orthorhombic copper zinc germanium sulfide (Cu2ZnGeS4) [Pmn2_1] by ML-HSE06 => electronic permittivity 6.51